Surrogate-model predictions

At the estimated HSE06 level, a complex of Be at a Hf site and N at an O site in monoclinic HfO2 shows an energy gain upon Be_Hf(0) + N_O(+3) → Be_Hf–N_O(+3) of 4.65 eV.